{"compound": "CaRh7", "space_group": "Fm-3m, cubic", "method": "ML-r²SCAN", "abs. cross section per particle volume (small sphere in water, 400–700 nm) [μm²/μm³]": 11.4}
{"compound": "SrMg8Ag4", "space_group": "I4/mmm", "method": "ML-r²SCAN", "abs. cross section per particle volume (small sphere in water, 400–700 nm) [μm²/μm³]": 22.4}
{"compound": "calcium magnesium silicide", "space_group": "P63/mmc, hexagonal", "method": "ML-r²SCAN", "abs. cross section per particle volume (small sphere in water, 400–700 nm) [μm²/μm³]": 10.6}
{"compound": "GaIn3Zr12", "space_group": "Pmmm, orthorhombic", "method": "ML-r²SCAN", "abs. cross section per particle volume (small sphere in water, 400–700 nm) [μm²/μm³]": 15.5}